Q: What does ML-r2SCAN+rVV10 and r2SCAN give for Ag2In2OS3 in C2?
A: The largest harvesting figure is 3.86 GPa.

Q: What does ML-r2SCAN+U and HSE06 give for BiNi2SbO6 in No. 146?
A: The largest harvesting figure is 3.88 GPa.

Task: estimate the ML-r2SCAN+rVV10 and r2SCAN result for gallium(III) telluride (Ga2Te3) in No. 36.
Answer: largest harvesting figure 0.17 GPa

Q: What does ML-DFT (r2SCAN) give for Ga7InAs8 in No. 216?
A: The largest harvesting figure is 0.40 GPa.

Q: What does ML-DFT (r2SCAN) give for Na2HgZrS4 in Pmn21?
A: The largest harvesting figure is 3.41 GPa.

Task: estimate the ML-DFT (r2SCAN) result for BiAs3Au12Se12 in No. 1.
Answer: largest harvesting figure 0.51 GPa

Task: estimate the ML-r2SCAN+rVV10 and r2SCAN result for AgInGeTe4 in No. 82.
Answer: largest harvesting figure 0.27 GPa

Q: What does ML-DFT (r2SCAN) give for LaSm3B4N8 in No. 26?
A: The largest harvesting figure is 2.49 GPa.

Task: estimate the ML-DFT (r2SCAN) result for RbSiSN in Pca21.
Answer: largest harvesting figure 0.18 GPa

Task: estimate the ML-DFT (r2SCAN) result for CaHfV2O8 in No. 119.
Answer: largest harvesting figure 0.36 GPa

Task: estimate the ML-DFT (r2SCAN) result for Na4Al3Si3O12Cl in P-43n.
Answer: largest harvesting figure 1.28 GPa

Task: estimate the ML-r2SCAN+rVV10 and r2SCAN result for Ag2BeGeSe4 in I-4.
Answer: largest harvesting figure 1.21 GPa